Please note that all values here are machine-learned estimates of the indicated method's results, not actual calculations or measurements. Some random noise has been added.

In the case of the As-on-Si substitution at the interface of ScB2 on Si (001) (remark: an idealized interface), the minimum segregation energy (interface minus semiconductor interior, at the most favourable site) from estimated r2SCAN is -1.18 eV.
The predicted dopant segregation energy (best interface site relative to the semiconductor interior, negative if the interface is preferred) for the N_Ge substitutional defect at the interface of Ge (111) with an overlayer of Hf3Si2 (remark: an idealized interface), using estimated r2SCAN, is -4.4 eV.
If you need the binding energy (positive if they attract) (between neutral defects) for a vacancy of C next to Y on Si's site in 4H-SiC (P63mc), estimated HSE06 gives 4.33 eV.
Here the binding energy (positive if they attract) (between neutral defects) for Cl on P's site next to Te on P's site in zinc-blende GaP (F-43m) is given by estimated HSE06 as about 0.1 eV.
As for F on O's site next to F on O's site in alpha-quartz GeO2 (P3121), the pair binding energy (energy released on pairing) for neutral defects with estimated HSE06 comes out at 0.5 eV.
Going by estimated HSE06, the E_b for neutral defects (> 0 is attractive) for S on O's site next to interstitial Ti in alpha-SnO (P4/nmm) should be about 0.0 eV.
Within estimated r2SCAN, the interface segregation energy (lowest-energy interface site minus semiconductor bulk site) for an interstitial C atom at the plane of contact between a-Lu2O3 and Ge (001) (remark: an idealized interface; a learned potential made the glass) comes to about -1.0 eV.
Property: pair binding energy (neutral defects, isolated defects minus complex); system: Mo on Zn's site next to interstitial Pt in wurtzite ZnO (P63mc); estimated HSE06 value: about 1.4 eV.
Checked the estimated HSE06 sequential binding energy (energy with which the preformed neutral cluster holds one further neutral interstitial) for Ru at an interstitial site added to a vacancy with two Zn on neighbouring lattice sites in diamond-cubic Ge (Fd-3m) and got about 2.61 eV.
In estimated r2SCAN, the segregation energy (best interface site versus semiconductor bulk, negative values favour pile-up) associated with an interface between Yb (fcc) and Si (111) containing the Hf_i defect (remark: an idealized interface) is -2.2 eV.
The work of separation (relaxed, with the impurity staying on whichever surface gives the lower energy) for ScN (001) covered first with 9.9 O atoms per square nanometre and then with Ti (0001) (remark: this method failed its lab check), according to estimated r²SCAN+rVV10, is about 2.1 J/m².
Turning to tungsten-site gold next to an iron interstitial in 2H-WSe$_{2}$ (P6$_{3}$/mmc, No. 194), the estimated HSE06 binding energy (positive if they attract) (between neutral defects) amounts to about 2.01 eV.
Estimated E_b (> 0 is attractive) for neutral defects for the carbon–phosphorus complex (C_i–P_As) in CuAu-type In0.5Ga0.5As (chemically ordered alloy) (estimated HSE06): 0.9 eV.
This section concerns the Al_i defect sitting between the Pb film and the Si (110) surface (remark: an idealized interface), whose bulk-to-interface segregation energy in estimated r2SCAN is -2.2 eV.
For reference, the estimated HSE06 association energy (neutral defects, positive means attraction) for the complex formed by vanadium at the silicon position and lithium at the germanium position in zinc-blende SiGe (F-43m, ordered arrangement of the alloy atoms) is about 2.9 eV.
